Machine-learning estimates, not calculations

formula & symmetry & system & functional & remark & result \\
\hline
HfO2 & Pca21 & nearest-neighbour pair of an interstitial Hf atom and an interstitial Cr atom & ML-predicted HSE06 & shallow levels aren't counted & +5/+4 charge-state transition energy above the VBM 2.94 eV \\
zinc-blende SiGe & - & vacancy on the Ge sublattice adjacent to the W-on-Ge substitution, an ordered alloy & estimated HSE06 & shallow levels aren't counted & +1/0 level relative to the VBM 0.11 eV \\
β-Ga2O3 & - & Cl atom occupying an O site paired with Mo on the Ga site & estimated HSE06 & shallow levels aren't counted & +4/+3 thermodynamic level (from VBM) 1.02 eV \\
4H-SiC & - & In on C's site next to Si on C's site & surrogate HSE06 & shallow levels aren't counted & transition level above valence band (+2/+1) 0.46 eV \\
monoclinic ZrO2 & - & Al_Zr-K_Zr pair & surrogate HSE06 & shallow levels aren't counted & transition level above valence band (-1/-2) 1.31 eV \\
Si-I & - & Co at an interstitial site as a nearest neighbour of Bi on the Si sublattice & ML-predicted HSE06 & shallow levels aren't counted & transition level for +1/0 relative to the VBM 0.83 eV \\
bixbyite In2O3 & Ia-3 & P_O-Re_In complex & ML-predicted HSE06 & shallow levels aren't counted & transition level above valence band (+1/0) 2.58 eV \\
diamond (C) & - & vacancy of C next to interstitial Li & surrogate HSE06 & shallow levels aren't counted & thermodynamic charge transition level (-1/-2) from the valence band 4.87 eV \\
wurtzite ZnO & - & vacancy of Zn next to interstitial K & estimated HSE06 & shallow levels aren't counted & E(+1/0) − E_VBM 0.17 eV \\
α-quartz GeO2 & - & nearest-neighbor pair of tin substituting for germanium and gallium in place of one germanium atom & estimated HSE06 & shallow levels aren't counted & ε(0/-1) above the valence band maximum 1.49 eV \\
α-Al2O3 & R-3c & Ba on Al's site next to Y on Al's site & ML-estimated HSE06 & shallow levels aren't counted & thermodynamic charge transition level (+1/0) from the valence band 1.18 eV \\
zinc-blende BAs & - & complex of K at a B site and interstitial N & surrogate HSE06 & shallow levels aren't counted & transition level for -1/-2 relative to the VBM 1.67 eV \\
rock-salt MgO & - & Hf on Mg's site next to interstitial Mg & ML-estimated HSE06 & shallow levels aren't counted & +1/0 level relative to the VBM 5.88 eV \\
HfZrO4 & Pc & P on Hf's site next to a vacancy of Zr, an ordered alloy & ML-predicted HSE06 & shallow levels aren't counted & thermodynamic charge transition level (-5/-7) from the valence band 5.55 eV \\
low quartz (SiO2) & - & complex of substitutional bromine on the oxygen sublattice and calcium on the silicon site & surrogate HSE06 & shallow levels aren't counted & location of ε(-1/-3) above the valence band edge 7.38 eV \\
InGaZnO4 & P2/m & Be on the In site paired with Re at a Ga site, an ordered alloy & estimated HSE06 & shallow levels aren't counted & transition level above valence band (+1/0) 2.59 eV \\
hexagonal La2O3 & - & C on O's site next to Fe on La's site & ML-predicted HSE06 & shallow levels aren't counted & -4/-5 ionization level above the VBM 5.28 eV \\
zinc-blende GaAs & - & Zr on the Ga site next to a Cr_i interstitial & surrogate HSE06 & shallow levels aren't counted & E(+2/+1) − E_VBM 0.59 eV \\
CdTe & - & vanadium in an interstitial position neighboring a Ti-on-Cd substitution & estimated HSE & shallow levels aren't counted & (+2/+1) double donor level above the valence band 0.43 eV \\
rutile TiO2 & - & P_Ti substitutional defect paired with one Ga atom in place of a host Ti atom at nearest-neighbour distance & estimated HSE06 & shallow levels aren't counted & 0/-2 level relative to the VBM 3.1 eV \\
wurtzite GaN & P63mc & Li on Ga's site next to Y on Ga's site & estimated HSE06 & shallow levels aren't counted & energy of the +1/0 transition above the valence band top 0.11 eV \\
wurtzite AlN & P63mc & 1NN complex of Cl at an interstitial site with Na substituting for Al & surrogate HSE06 & shallow levels aren't counted & location of ε(+1/0) above the valence band edge 0.81 eV \\
zinc-blende GaSb & - & complex of C at a Ga site and substitutional C on the Sb sublattice & ML-predicted HSE06 & shallow levels aren't counted & ε(0/-1) above the valence band maximum 0.58 eV \\